The numbers that follow are not calculations or measurements: all are machine-learned estimates of what the specified method would give. Some random noise has been added.

Density functional theory with ML-predicted HSE06 puts the neutral-pair binding energy (positive when the pair is more stable than its separate neutral parts) for one Cr atom in an interstitial position paired with one Se atom in place of a host N atom at nearest-neighbour distance in bulk hexagonal BN at about 0.3 eV.
Here the complex binding energy (sum of the two neutral formation energies minus that of the neutral pair) for a defect pair in germanium with the Li_i defect next to one Mg atom in place of a host Ge atom is given by ML-predicted HSE06 as about 1.8 eV.
This section concerns Al2O3(0001) (corundum structure) coated with Rh(001), with N at 11.2 atoms per nm² at the boundary (remark: this method failed a lab check: a work of adhesion's change between two substrates), whose impurity-modified work of separation in ML-predicted r2SCAN+rVV10 is about 1.1 J/m2.
Property: binding energy (drop in energy from two distant neutral defects to one neutral pair); system: one Sn atom in place of a host Si atom directly beside a substitutional Ba atom in silicon; ML-predicted HSE06 value: 0.36 eV.
Applied to an extra Mo atom between lattice sites trapped by a dopant-vacancy complex of composition Be2V in germanium, ML-predicted HSE06 gives the sequential binding energy (energy with which the preformed neutral cluster holds one further neutral interstitial) as 2.5 eV.
The ML-predicted r2SCAN number for the relaxed separation work (lower of the values for leaving the impurity on the film or on the substrate) of the Ga(010)/ζ-Fe2N-type W2C(111) interface with an amount of N equivalent to 0.93 ML (remark: not checked against measurements) is 1.7 J/m2.
For Mo(110)/SiO2(0001) (quartz structure) with 1.3e15 atoms/cm² of H between film and substrate (remark: this method failed a lab check: a work of adhesion's change between two substrates), the separation energy per unit area (after relaxation, impurity kept on the side that minimizes the energy) expected from ML-predicted r2SCAN+rVV10 is about 0.17 J/m².
The ML-predicted HSE06 prediction for the interstitial binding energy (relative to the existing neutral cluster and a distant neutral interstitial, positive if bound) of Mo at an interstitial site held at the vacancy-centred B3V cluster in Si (Fd-3m) is 3.3 eV.
The entry for one N atom in place of a host O atom immediately neighbouring one Zr atom in an interstitial position in fluorite CeO2 records the ML-predicted HSE06 pairing energy (isolated neutral defects minus neutral pair, positive if bound) as about 1.8 eV.
